Estimates, from a fitted model

For each compound: ML-estimated high-frequency relative permittivity; ML-estimated Youngs modulus [GPa]; ML-estimated Debye temperature [K]; ML-estimated heat of formation [eV/atom]
Fe0.98O0.4Se0.6: 8.2 71 244 -0.74
RbMn(MoO4)2: 3.45 37.9 252 -2.07
Se0.03Te0.97: 25.1 41.1 151 -0.02
scandium titanium oxide ScTiO3: 4.55 200 583 -3.53
V0.75As1.25O5: 3.89 101 435 -1.70
IBr3: 5.4 13.9 111 -0.16
barium titanium copper oxide BaTi4Cu3O12: 6.2 235 552 -2.61
Yb2Te3: 11.0 53 167 -1.46
lithium niobium silver oxide Li6NbAgO6: 3.89 135 521 -2.19
arsenic monoxide (AsO): 4.29 27.1 219 -1.04
erbium niobate (ErNbO4): 4.57 173 432 -3.46
Ni2Mo3Se8: 15.4 89 240 -0.58
Ba0.6Sr0.4LaNdO4: 4.21 127 355 -3.50
Cs3SbI6: 4.49 13.4 98.6 -1.15
potassium dysprosium chloride K2DyCl5: 2.73 24.3 198 -2.47
barium magnesium aluminum oxide Ba2Mg2Al12O22: 2.69 144 563 -3.45
iron copper chromium sulfide Fe0.74Cu0.26Cr2S4: 12.1 101 380 -0.78
Dy2Ni6As4Os2O23: 3.98 144 429 -1.75
PdRhF5: 3.62 65 285 -1.64
hafnium yttrium oxide Hf0.75Y0.25O1.9: 4.25 242 470 -3.88
cobalt(III) oxide (Co2O3): 8.2 295 619 -1.27
FeS0.03Se0.97: 9.9 50 205 -0.36
LaMnNO: 6.9 126 336 -2.01
barium copper lead sulfide BaCu2PbS4: 7.6 58 239 -0.84
Zn2SiS4: 5.2 74 340 -0.97
Zn0.94Co0.06O: 3.81 120 421 -1.77
BaSiAg2Te4: 8.1 34.4 149 -0.63
Er2CuO4: 5.7 182 373 -3.05
TlFe(MoO4)2: 4.30 51 260 -1.79
Ge0.2991Sn0.6979Se: 15.3 41.8 194 -0.42
magnesium nitrate (Mg(NO3)2) (P21, monoclinic): 2.33 35.7 348 -0.97
barium cadmium nitride BaCd2N2 (P-3m1, trigonal): 8.6 120 310 -0.25